Estimates for ideal, clean interfaces

With ML-predicted r²SCAN+rVV10, we obtain for Cu(110) (Fm-3m) grown on CdSnP2(110) (I-42d) (remark: this method failed a lab check: work of separation) a separation work of 1.91 J m⁻².

With ML-predicted r²SCAN+rVV10, we obtain for YbHg(111) (Pm-3m) grown on GeO2(101) (P42/mnm) (remark: this method failed a lab check: work of separation) a separation work of 2.56 J m⁻².

Calculations on VB2(10-11) (P6/mmm) grown on LaCu2(10-11) (P6/mmm) with ML-predicted r²SCAN+rVV10 yield a separation work of 3.13 J m⁻².

With ML-predicted r²SCAN+rVV10, we obtain for MoP(10-10) (P-6m2) grown on ZrW2(110) (Fd-3m) a separation work of 4.24 J m⁻².

With ML-predicted r²SCAN+rVV10, we obtain for CoPt(100) (P4/mmm) grown on SrNb4O6(001) (P4/mmm) a separation work of 1.83 J m⁻².

With ML-predicted r²SCAN+rVV10, we obtain for Pm-3m TmMg(100) on Fd-3m YRh2(111) a separation work of 3.27 J m⁻².

Calculations on WC(11-20) (P-6m2) grown on NdB6(111) (Pm-3m) with ML-predicted r²SCAN+rVV10 yield a separation work of 3.4 J m⁻².

Calculations on SrCaSi(100) (Pnma) grown on YOF(0001) (R-3m) with ML-predicted r²SCAN+rVV10 yield a separation work of 0.47 J m⁻².

Calculations on Ta(110) (Im-3m) grown on Ti5Te4(110) (I4/m) with ML-predicted r²SCAN+rVV10 yield a separation work of 2.23 J m⁻².

Calculations on Co2Si(101) (Pnma) grown on Mg2NF(101) (I41/amd) with ML-predicted r²SCAN+rVV10 (remark: this method failed a lab check: work of separation) yield a separation work of 1.62 J m⁻².

Calculations on Cmmm Ta5B6(010) on P-1 Nb2Se9(010) with ML-predicted r²SCAN+rVV10 (remark: this method failed a lab check: work of separation) yield a separation work of 1.99 J m⁻².

With ML-predicted r²SCAN+rVV10, we obtain for CuGaS2(110) (I-42d) grown on TmNiSb(110) (F-43m) a separation work of 1.44 J m⁻².

With ML-predicted r²SCAN+rVV10, we obtain for Os(0001) on ThO2(110) (fluorite structure) (remark: this method failed a lab check: a work of adhesion's change between two substrates) an ideal work of separation (W_sep) of 1.11 J m⁻².

With ML-predicted r²SCAN+rVV10, we obtain for HoMg(100) (Pm-3m) grown on MoS2(0001) (P63/mmc) (remark: this method failed a lab check: work of separation) a separation work of 1.82 J m⁻².

With ML-predicted r²SCAN+rVV10, we obtain for Ir(110) (Fm-3m) grown on Hf3Te2(001) (I4/mmm) a separation work of 1.65 J m⁻².

With ML-predicted r²SCAN+rVV10, we obtain for Al3Sc(111) on AlPO4(10−12) (berlinite structure) (remark: this method failed a lab check: a work of adhesion's change between two substrates) an ideal work of separation (W_sep) of 0.79 J m⁻².